Predictions of a model fitted to DFT for possibly hypothetical materials:

ML-r2SCAN+rVV10 run on Tl9Re2Ge3Te11Se2 in P21 finished: effective mass (holes) = 1.6 m0
ML-r2SCAN+U+rVV10 run on Mg3NiHg4F16 in P-1 finished: effective mass (holes) = 11 m0
ML-r2SCAN run on BaSrLaNbO6 in Pm finished: effective mass (holes) = 4 m0
ML-r2SCAN+rVV10 run on KNaCu6S4 in C2/m finished: effective mass (holes) = 0.7 m0